Machine-learning estimates, not calculations

We ran surrogate r2SCAN+rVV10 on the P63/mcm Hf5Si3(0001)/Immm Sr2PdO3(001) interface (remark: this method failed a lab check: work of separation) and found that its interface separation energy is 2.1 J/m2.
When R-3m AgScO2(11-20) on Cc Ga2S3(010) is calculated with surrogate r2SCAN+rVV10, the interface separation energy is 1 J/m2.
When Pm-3m PbTiO3(100) on Fd-3m MgAl2O4(100) is calculated with surrogate r2SCAN+rVV10, the interface separation energy is 2.2 J/m2.
When the Pm-3m CoAl(100)/Fm-3m ZrO2(110) interface is calculated with surrogate r2SCAN+rVV10 (remark: this method failed a lab check: work of separation), the interface separation energy is 2.5 J/m2.
We ran surrogate r2SCAN+rVV10 on the P63/mmc Ta2GaC(0001)/Fm-3m ZrB12(100) interface and found that its interface separation energy is 4.9 J/m2.
When the P63/mmc Ru(10-10)/I41/amd HfSiO4(101) interface is calculated with surrogate r2SCAN+rVV10 (remark: this method failed a lab check: work of separation), the interface separation energy is 1.7 J/m2.
When the I4/m Nb5Te4(110)/Im-3m Cr(100) interface is calculated with surrogate r2SCAN+rVV10, the interface separation energy is 1.7 J/m2.
When P63/mmc Pt2B(0001) on F-43m GaAs(111)B is calculated with surrogate r2SCAN+rVV10 (remark: this method failed a lab check: work of separation), the interface separation energy is 2.6 J/m2.
When the Pm-3m HoHg(110)/I4/mmm Ca4As2O(103) interface is calculated with surrogate r2SCAN+rVV10 (remark: this method failed a lab check: work of separation), the interface separation energy is 1.6 J/m2.
We ran surrogate r2SCAN+rVV10 on the Pm-3m ThTe(111)/P3121 IrGe4(0001) interface and found that its interface separation energy is 3.2 J/m2.
We ran surrogate r2SCAN+rVV10 on the Pnma Ru2Si(010)/Pbcn Mo2C(010) interface and found that its interface separation energy is 4.5 J/m2.
We ran surrogate r2SCAN+rVV10 on the P63/mmc MoTe2(0001)/R-3m GeSb2Te4(0001) interface and found that its interface separation energy is 0.3 J/m2.
When the P4/mbm YB4(100)/Fm-3m Ir2P(111) interface is calculated with surrogate r2SCAN+rVV10, the interface separation energy is 3.4 J/m2.
We ran surrogate r2SCAN+rVV10 on the Fm-3m Pd(110)/Imma BaPbO3(121) interface (remark: this method failed a lab check: work of separation) and found that its interface separation energy is 1.9 J/m2.
We ran surrogate r2SCAN+rVV10 on the Fm-3m NiSi2(111)/P21/c La2SiO5(010) interface (remark: this method failed a lab check: work of separation) and found that its interface separation energy is 1.2 J/m2.
We ran surrogate r2SCAN+rVV10 on P63/mmc NbSe2(0001) on P-3m1 SrMg2N2(0001) (remark: this method failed a lab check: work of separation) and found that its interface separation energy is 1 J/m2.
When the Pm-3m ScAl3(100)/Fm-3m ThO2(111) interface is calculated with surrogate r2SCAN+rVV10 (remark: this method failed a lab check: work of separation), the interface separation energy is 1.1 J/m2.
We ran surrogate r2SCAN+rVV10 on the Fm-3m Pt(110)/P21/c As2Se3(010) interface (remark: this method failed a lab check: work of separation) and found that its interface separation energy is 1.7 J/m2.
When the Pm-3m ScAl3(100)/Pm-3n Nb3Ge(100) interface is calculated with surrogate r2SCAN+rVV10, the interface separation energy is 3.5 J/m2.
We ran surrogate r2SCAN+rVV10 on the I4/mmm Gd2BiO2(103)/R32 Ni3S2(01-12) interface and found that its interface separation energy is 1.7 J/m2.
We ran surrogate r2SCAN+rVV10 on the Pm-3m NbIr3(111)/P4/mmm MnPt(101) interface and found that its interface separation energy is 4.8 J/m2.
We ran surrogate r2SCAN+rVV10 on the P63/mmc ZrNi3(0001)/Pnma PbBr2(001) interface (remark: this method failed a lab check: work of separation) and found that its interface separation energy is 1.3 J/m2.
We ran surrogate r2SCAN+rVV10 on P6/mmm HfB2(0001) on F-43m InP(111)B (remark: this method failed a lab check: work of separation) and found that its interface separation energy is 3.6 J/m2.
When the I41/a BaWO4(001)/Fm-3m KCl(100) interface is calculated with surrogate r2SCAN+rVV10, the interface separation energy is 0.3 J/m2.
We ran surrogate r2SCAN+rVV10 on the P41212 TeO2(101)/P212121 BaGeO3(001) interface and found that its interface separation energy is 0.6 J/m2.
When the Fm-3m Ca(100)/Pm-3m TmAu(100) interface is calculated with surrogate r2SCAN+rVV10, the interface separation energy is 2.1 J/m2.
When the Pm-3m ZrRu(100)/Fm-3m NaBr(110) interface is calculated with surrogate r2SCAN+rVV10 (remark: this method failed a lab check: work of separation), the interface separation energy is 0.8 J/m2.
We ran surrogate r2SCAN+rVV10 on the Pb(001)/C(001) (diamond type) interface (remark: this method failed its lab check) and found that its work of interfacial separation per unit area is 1.2 J/m2.
We ran surrogate r2SCAN+rVV10 on the P6/mmm LaGa2(0001)/P42/mnm CoGa3(111) interface and found that its interface separation energy is 2.6 J/m2.
When P6/mmm YGa2(10-11) on P63/mmc Ti(0001) is calculated with surrogate r2SCAN+rVV10, the interface separation energy is 3.1 J/m2.
We ran surrogate r2SCAN+rVV10 on the P63/mmc Tc(0001)/P42/nmc ZrO2(101) interface (remark: this method failed a lab check: work of separation) and found that its interface separation energy is 1.9 J/m2.
When the P6/mmm LaZn5(0001)/Pm-3m YbPd(111) interface is calculated with surrogate r2SCAN+rVV10, the interface separation energy is 3 J/m2.